Compound & Space group & Method & Result \\
\hline
Y₅Ti₁₀N₇ & C2/m & ML-r2SCAN & ħω_p 2.06 eV \\
La₂Ni₃CuSn₄ & P4̄m2 & ML-r2SCAN & ħω_p 4.49 eV \\
YPtMgGa & C2/m & ML-r2SCAN & ħω_p 3.84 eV \\
Ba₃Fe₃Cu & C2/m & ML-r2SCAN & ħω_p 1.59 eV \\
Ta₂CuAu₃ & Fmmm & ML-r2SCAN & ħω_p 5.01 eV \\
MgZrPd6 & P4/mmm & ML-r2SCAN & ħω_p 4.22 eV \\
La4Ni9Ge2Rh9 & P321 & ML-r2SCAN & ħω_p 2.19 eV \\
CoV2F9 & P-3m1 & ML-r2SCAN & ħω_p 0.69 eV \\
CaY₂O & Fmm2 & ML-r2SCAN, from the Fermi surface & average plasma frequency 1.86 eV \\
Mg2Zn5Al4 & Immm & ML-r2SCAN & ħω_p 6.67 eV \\
Sr₃ScPd & Pm3̄m & ML-r2SCAN & ħω_p 2.23 eV \\
Y₂MnC₄ & Ibam & ML-r2SCAN & ħω_p 1.84 eV \\
Sr₂AgAu & Amm2 & ML-r2SCAN & ħω_p 4.35 eV \\
Y₄Mg₉Sc₃Ag₁₃Pt & Cm & ML-r2SCAN, from the Fermi surface & average plasma frequency 3.43 eV \\
CaMg₈In₃Rh₁₂ & P1 & ML-r2SCAN & ħω_p 5.04 eV \\
Y₃CuZn₃Ge₂ & P3m1 & ML-r2SCAN & ħω_p 1.93 eV \\